Machine-learning estimates, not calculations

Task: estimate the ML-HSE06 result for La on Hf's site next to a vacancy of Hf in monoclinic HfO2 in P21/c (remark: shallow levels aren't counted).
Answer: transition level above valence band (0/-1) 1.12 eV

Task: estimate the ML-r2SCAN result for diffusion of interstitial Mo in tetragonal ZrO2 in P4_2/nmc (+6 charge state).
Answer: migration barrier 3.06 eV

Task: estimate the estimated HSE06 result for a pair made of an Al substitutional on Ca and F on the Ca site in fluorite CaF2 (remark: shallow levels aren't counted).
Answer: transition level above valence band (+4/+3) 1.37 eV

Q: What does estimated HSE06 give for a pair made of an interstitial Li atom and an interstitial Ni atom in sapphire (Al2O3)?
A: The binding energy (positive if they attract) (between neutral defects) is 1.29 eV.

Q: What does surrogate HSE06 give for V_Zn-mediated Sc_Zn diffusion in ZnTe (-1 charge state)?
A: The migration barrier is 1.36 eV.

Task: estimate the estimated HSE06 result for a pair made of the O vacancy and the Ga self-interstitial in β-Ga2O3 (remark: shallow levels aren't counted).
Answer: transition level above valence band (+5/+3) 1.47 eV

Q: What does ML-estimated HSE06 give for a pair made of a B substitutional on Al and an interstitial Ni atom in AlN (remark: shallow levels aren't counted)?
A: The transition level below conduction band (-1/-2) is 0.01 eV.

Q: What does ML-predicted HSE06 give for a pair made of a Ba substitutional on Y and a Ti substitutional on Y in bixbyite Y2O3?
A: The binding energy (positive if they attract) (Ba_Y(-1) + Ti_Y(+1) → Ba_Y–Ti_Y(0)) is 0.67 eV.

Task: estimate the ML-HSE06 result for a pair made of an interstitial H atom and an interstitial Ni atom in Si.
Answer: binding energy (positive if they attract) (between neutral defects) 0.45 eV

Task: estimate the ML-predicted HSE06 result for a pair made of substitutional As and substitutional Te in C in Fd-3m.
Answer: binding energy (positive if they attract) (As_C(+1) + Te_C(0) → As_C–Te_C(+1)) -0.43 eV

Q: What does ML-HSE06 give for a pair made of an interstitial F atom and the O self-interstitial in low quartz (SiO2) (remark: shallow levels aren't counted)?
A: The transition level above valence band (+1/0) is 0.61 eV.

Task: estimate the estimated HSE06 result for a pair made of a Mn substitutional on Sr and an interstitial Cl atom in tetragonal SrTiO3.
Answer: binding energy (positive if they attract) (Mn_Sr(-1) + Cl_i(-1) → Mn_Sr–Cl_i(-2)) 0.51 eV

Task: estimate the estimated HSE06 result for diffusion of interstitial Cu in 4H-SiC in P6_3mc (neutral).
Answer: migration barrier 1.23 eV

Q: What does ML-HSE06 give for Ti migration by the interstitial mechanism in SnO2 in P42/mnm (rutile, charge +2)?
A: The migration barrier is 1.3 eV.

Task: estimate the ML-estimated HSE06 result for a pair made of a Si substitutional on In and the O vacancy in InGaZnO4 in P2/m (atomically ordered alloy).
Answer: binding energy (positive if they attract) (Fermi level at the conduction band's bottom) -0.22 eV

Task: estimate the ML-estimated HSE06 result for a pair made of a Se substitutional on O and an interstitial H atom in wurtzite BeO (remark: shallow levels aren't counted).
Answer: transition level above valence band (+1/-1) 5.61 eV

Q: What does ML-r2SCAN give for diffusion of interstitial Cr in bixbyite In2O3 in Ia-3 (+2 charge state)?
A: The migration barrier is 1.1 eV.

Q: What does surrogate r2SCAN give for I migration by the interstitial mechanism in InGaAs2 in P-4m2 (ordered zinc-blende, charge -1)?
A: The migration barrier is 0.78 eV.

Q: What does surrogate HSE06 give for a pair made of a Sr substitutional on Si and an interstitial O atom in beta-Si3N4 in P6_3/m (remark: shallow levels aren't counted)?
A: The transition level above valence band (-1/-2) is 2.29 eV.

Q: What does ML-estimated HSE06 give for a pair made of a Si substitutional on Te and the Te self-interstitial in CdTe (remark: shallow levels aren't counted)?
A: The transition level above valence band (+2/0) is 0.19 eV.

Q: What does ML-predicted HSE06 give for diffusion of interstitial Al in orthorhombic Si2N2O in Cmc2_1 (neutral)?
A: The migration barrier is 0.85 eV.

Q: What does surrogate HSE06 give for a pair made of a W substitutional on Zr and an Y substitutional on Zr in zircon-type ZrSiO4 (remark: shallow levels aren't counted)?
A: The transition level above valence band (+1/0) is 3.32 eV.

Task: estimate the estimated HSE06 result for a pair made of a Se substitutional on P and a Zr substitutional on In in InP (remark: shallow levels aren't counted).
Answer: transition level above valence band (+2/0) 1.33 eV

Q: What does ML-predicted r2SCAN give for Lu migration by the interstitial mechanism in GaAs in F-43m (zinc-blende, charge +1)?
A: The migration barrier is 1.56 eV.